Machine-learning estimates, not calculations

| Crystal | Symmetry | Case | Theory | Remark | Result |
|---|---|---|---|---|---|
| α-Al2O3 | - | nearest-neighbor pair of rhenium on the aluminum site and a N_O substitution | ML-predicted HSE06 | shallow levels aren't counted | thermodynamic charge transition level (0/-1) from the valence band 5.52 eV |
| wurtzite AlN | P63mc | Si-on-N substitution and substitutional Al on the N site side by side | ML-estimated HSE06 | shallow levels aren't counted | (0/-1) level measured from the valence band maximum 3.89 eV |
| Hf0.5Zr0.5O2 in hafnia's polar orthorhombic form, with Hf and Zr in alternate (001) planes | - | nearest-neighbour configuration of a single Sb atom replacing Hf and Si at a site normally held by Hf | surrogate HSE06 | shallow levels aren't counted | ε(+2/+1) above the valence band maximum 0.78 eV |
| 4H-SiC | - | Mg at a site normally held by Si with a single F interstitial as its nearest neighbour | ML-estimated HSE06 | shallow levels aren't counted | (+1/0) level measured from the valence band maximum 0.52 eV |